Estimated by a model fitted to DFT

{"compound": "Fm-3m Yb(110) on I4/mmm MoSi2(001)", "method": "ML-r²SCAN+rVV10", "work of separation [J/m²]": 2.42}